Estimated by a model fitted to DFT

ML-r2SCAN+rVV10 predicts that AlGaN2 (100) (Pmc2_1) [wurtzite (11-20)] on a magnesium dititanate (001) (Cmcm) substrate has an interface separation energy of 1.5 J/m². ML-r2SCAN+rVV10 predicts that Cmcm Pd3Te2(021) on Fm-3m Li2S(111) (remark: this method failed a lab check: work of separation) has an interface separation energy of 0.7 J/m². ML-r2SCAN+rVV10 predicts that molybdenum phosphide (10-11) (P-6m2) on a titanium digermanide (001) (Fddd) substrate has an interface separation energy of 3.5 J/m². ML-r2SCAN+rVV10 gives TmIn3 (100) (Pm-3m) on a magnesium tetraboride (101) (Pnma) substrate (remark: this method failed a lab check: work of separation) an interface separation energy of 2.3 J/m². ML-r2SCAN+rVV10 gives tungsten disilicide (101) (I4/mmm) on a barium germanate (001) (P2_12_12_1) substrate (remark: this method failed a lab check: work of separation) an interface separation energy of 0.8 J/m². ML-r2SCAN+rVV10 predicts that tantalum nitride (10-10) (P-6m2) on an Y3Ge5 (001) (Fdd2) substrate has an interface separation energy of 1.3 J/m². ML-r2SCAN+rVV10 gives magnesium (10-10) (P6_3/mmc) on a gallium(II) sulfide (0001) (P6_3/mmc) substrate (remark: this method failed a lab check: work of separation) an interface separation energy of 0.4 J/m². ML-r2SCAN+rVV10 gives Cu3Al (100) (Pmmn) on a FeNi3 (110) (Pm-3m) substrate an interface separation energy of 3.5 J/m². ML-r2SCAN+rVV10 gives Hf3Ge2 (110) (P4/mbm) on a KLaO2 (0001) (R-3m) substrate (remark: this method failed a lab check: work of separation) an interface separation energy of 0.4 J/m². ML-r2SCAN+rVV10 predicts that nickel tungstate (120) (P2/c) on a magnesium niobate (100) (Pbcn) substrate has an interface separation energy of 1.6 J/m². ML-r2SCAN+rVV10 gives neodymium nitride (100) (Fm-3m) on a cesium oxide (0001) (R-3m) substrate an interface separation energy of 0.3 J/m². ML-r2SCAN+rVV10 gives nickel monoaluminide (110) (Pm-3m) on a niobium diselenide (0001) (P6_3/mmc) substrate an interface separation energy of 1.1 J/m². ML-r2SCAN+rVV10 predicts that indium phosphide (100) (F-43m) on a beryllium telluride (100) (F-43m) substrate has an interface separation energy of 2 J/m². ML-r2SCAN+rVV10 gives rhodium (100) (Fm-3m) on a rubidium chloride (100) (Fm-3m) substrate (remark: this method failed a lab check: work of separation) an interface separation energy of 0.5 J/m². ML-r2SCAN+rVV10 predicts that titanium monoboride (101) (Pnma) on a niobium monoxide (100) (Pm-3m) substrate has an interface separation energy of 4.9 J/m². ML-r2SCAN+rVV10 predicts that indium monotelluride (100) (Fm-3m) on a titanium dioxide (100) (P4_2/mnm) substrate (remark: this method failed a lab check: work of separation) has an interface separation energy of 0.5 J/m². ML-r2SCAN+rVV10 predicts that TiRu (110) (Pm-3m) on a Ta2Se3 (10-1) (P2_1/m) substrate has an interface separation energy of 1.9 J/m². ML-r2SCAN+rVV10 predicts that HfW2 (100) (Fd-3m) on a beryllium (0001) (P6_3/mmc) substrate has an interface separation energy of 4 J/m². ML-r2SCAN+rVV10 predicts that cobalt (100) (Fm-3m) on a niobium ditelluride (10-1) (C2/m) substrate has an interface separation energy of 1.5 J/m². ML-r2SCAN+rVV10 gives Nb3B4 (001) (Immm) on a thallium antimony telluride (0001) (R-3m) substrate (remark: this method failed a lab check: work of separation) an interface separation energy of 1 J/m². ML-r2SCAN+rVV10 gives gallium oxide (100) (C2/m) on a ruthenium diselenide (100) (Pa-3) substrate an interface separation energy of 0.5 J/m². ML-r2SCAN+rVV10 predicts that copper(I) sulfide (100) (P4_32_12) on a zinc tin phosphide (110) (I-42d) substrate has an interface separation energy of 0.9 J/m². ML-r2SCAN+rVV10 predicts that Sc(0001) on Nb2C(0001) (anti-CdI2 structure) (remark: this method has passed no lab check, and failed one on pairs that react) has a work of interfacial separation per unit area of 3.9 J/m². ML-r2SCAN+rVV10 predicts that titanium monoboride (001) (Pnma) on an iron (100) (Im-3m) substrate has an interface separation energy of 4.8 J/m². ML-r2SCAN+rVV10 gives P63/mmc Ru(10-10) on Cmcm CaAg(001) an interface separation energy of 2.8 J/m². ML-r2SCAN+rVV10 gives hafnium (10-10) (P6_3/mmc) on a silver aluminum selenide (110) (I-42d) substrate (remark: this method failed a lab check: work of separation) an interface separation energy of 2.4 J/m². ML-r2SCAN+rVV10 predicts that the sodium (110)/thorium dioxide (110) interface (remark: this method failed a lab check: a work of adhesion's change between two substrates) has a work of interfacial separation per unit area of 0.5 J/m². ML-r2SCAN+rVV10 gives P-6m2 WN(0001) on R-3m TlErS2(0001) (remark: this method failed a lab check: work of separation) an interface separation energy of 1.2 J/m². ML-r2SCAN+rVV10 gives Im-3m Li(110) on P-3m1 Nd2O2S(0001) (remark: this method failed a lab check: work of separation) an interface separation energy of 1 J/m². ML-r2SCAN+rVV10 predicts that P4/mmm BaNb4O6(100) on Fd-3m C(100) (remark: this method failed a lab check: work of separation) has an interface separation energy of 4.6 J/m². ML-r2SCAN+rVV10 predicts that LaRh2 (100) (Fd-3m) on a strontium pyrotantalate (010) (Cmcm) substrate (remark: this method failed a lab check: work of separation) has an interface separation energy of 1.1 J/m². ML-r2SCAN+rVV10 predicts that germanium dioxide (10-10) (P3_121) on a gallium phosphide (110) (F-43m) substrate has an interface separation energy of 1.4 J/m².